Machine-learning estimates, not calculations

crystal & theory & ideal work of separation (W_sep) [J m-2] \\
\hline
tetragonal GeO2(101)/Ruddlesden-Popper Ca3Ti2O7(100) interface & ML-r2SCAN+rVV10 & 1.13 \\
orthorhombic Ca2Sn(001)/cubic BeSe(100) interface & ML-r2SCAN+rVV10 & 1.28 \\